Estimates, from a fitted model

Columns: ML-estimated C_11 [gigapascals]; ML-estimated Debye temperature Θ_D [K]; ML-estimated hardness [gigapascals]
GaAs₀.₇₉P₀.₂₁ | 120, 357, 7.1
LiGaGe₀.₉Re₀.₁O₄ | 110, 427, 6.1
TaTi₃ | 150, 207, 2.72
FTiV | 230, 490, 5.9
RbSr₃Hf₃F₁₉ | 80, 268, 2.65
Cu₂PbO₄ (P4₁22) | 190, 302, 4.64
rubidium strontium fluoride | 90, 295, 0.87
TeSe2 | 28, 160, 0.94
Mo₂N₃ | 480, 631, 18.3
Co₀.₁Au₀.₉ (Fm3̄m) | 190, 165, 1.85
Rb₃In₂Br₉ | 21, 126, 0.53
RbAlTe₂ (I4/mcm) | 28, 153, 0.99
Ti0.88V0.12 | 150, 325, 2.59
AgO₅ | 39, 221, 2.02
Cs2KLaBr6 | 31, 126, 0.483
Ba₂MnAg₁.₆₇₄Au₀.₁₈₆Se₂O₂ | 110, 210, 2.40
Cd₂TeF₂ | 90, 206, 1.41
CeBi₁₂Ru₄ | 120, 171, 2.05
Ba₂Eu₃Al₂WO₁₁ | 190, 382, 8.2
Hf(MoS4)2 | 61, 229, 2.49
Rb2TiCl4Br2 | 21, 160, 0.99
SrBrCl | 62, 213, 0.462
La₃Al₃CoPO₁₃ | 180, 475, 8.3
PtAu | 310, 209, 1.24
Tl₃NiCl₅ | 31, 140, 0.68
N₀.₉Ge₀.₁ | 29, 254, 1.86
Rb₂PbO₂ | 44, 163, 1.53
La₀.₉Nd₀.₁ (Im3̄m) | 42, 144, 0.51
Ge₀.₈₆Mg₀.₁₄ | 110, 331, 4.27
In₂Ti₂O₇ | 340, 530, 10.8
ordered Cd₀.₅Hg₀.₅F₂ | 160, 230, 1.32
CdBrF | 90, 198, 0.77